Crystal, Symmetry, System, Method, Lattice contribution to the thermal diffusivity [mm²/s]
NaBa3SiS3, #217, T/K = 300, ML-r²SCAN+rVV10, 1.50
KTlRe2O8, I-4, at 300 K, ML-r2SCAN, 0.306
RbBiP2Se7, #5, T/K = 300, ML-r²SCAN+rVV10, 0.280
Cs2PdF6, #225, T/K = 300, ML-r2SCAN, 0.50
Ag2TiPdO4, P2/m, at 300 K, ML-r2SCAN, 3.43
Na2MgMnO2F4, P-1, at 300 K, ML-r²SCAN+U, 1.24
SnSb2O4, #14, T/K = 300, ML-r2SCAN, 0.75
NaV2P3O10, #15, T/K = 300, ML-r2SCAN, 1.36
MgZn3S4, P-43m, at 300 K, ML-r2SCAN, 10.7
Ba3O2S, P-3m1, at 300 K, ML-r²SCAN+rVV10, 1.31
LaZr3TeRh3O14, #29, T/K = 300, ML-r²SCAN+rVV10, 0.96
BaCaMnF6, #163, T/K = 300, ML-r²SCAN+U, 0.66